Throughout this document, values are a machine-learned model's estimates of what the named functional would produce, not calculations or measurements. Some random noise has been added.

The entry for an interface holding Cl at a coverage of 0.14 ML between Os(0001) and Pt-ended PtCoO2(0001) (delafossite structure) (remark: not checked against measurements) records the estimated r2SCAN interfacial work of separation as 3.2 J/m².
The entry for one P atom in place of a host Ge atom at the junction of PtGe2 and Ge(001) (remark: an idealized interface) records the estimated r2SCAN interfacial dopant segregation energy as -1.0 eV.
The predicted neutral binding energy (referenced to the two isolated neutral defects, positive if pairing is favoured) for interstitial Mn immediately neighbouring a vacancy on the S sublattice in bulk 2H-MoS2, using estimated HSE06, is 1.2 eV.
The estimated HSE06 number for the defect binding energy (pair and separate parts all uncharged, positive means bound) of the nearest-neighbour configuration of one Pt atom in an interstitial position and a single W atom replacing Ti in anatase TiO2 is 1.99 eV.
The best-site segregation energy obtained with estimated r2SCAN for a single Zr interstitial at the buried interface of GdSi2 (ThSi2 type)-covered Ge(111) (remark: an idealized interface) is -2.6 eV.
The estimated r2SCAN value of the relaxed work of separation (cost per unit area of detaching the film, with the impurity on the more favourable face) for the Al(001)/C49-type TiSi2(001) interface with 4.2e14 atoms/cm² of Cl (remark: not checked against measurements) is 0.5 J/m².
Going by estimated HSE06, the total cluster binding energy for a cluster of one Mg and three Bi substituted next to a vacancy in Ge (remark: all defects neutral) should be 6.34 eV.
The estimated r2SCAN data give the interfacial segregation energy for the Pd/Si(001) interface with interstitial Hf (remark: an idealized interface) as -3.1 eV.
Estimated r2SCAN segregation energy (dopant energy at the best interface site minus that inside the semiconductor) for the Hf interstitial where Yb (fcc) meets Si(001) (remark: an idealized interface): -1.6 eV.
For reference, the estimated HSE06 total binding energy (fully separated minus clustered, neutral charge states throughout) for a complex of one vacancy and one Ga and one In on adjoining lattice sites in silicon is 3.4 eV.
In estimated r2SCAN+rVV10, the film-substrate work of separation (including relaxation, with the impurity remaining on the surface where it is more stable) associated with the Ni(111)-on-Hf-ended SrHfO3(010) (orthorhombic perovskite structure) interface carrying 10.0 atoms of Cl per square nanometre (remark: this method failed a lab check: a work of adhesion's change between two substrates) is 0.6 J/m².
Next is P substituting for Ge sitting between the amorphous La0.6Al0.4O1.5 film and the Ge(001) surface (remark: an idealized interface; a learned potential made the glass), where estimated r2SCAN puts the dopant segregation energy at -1.48 eV.
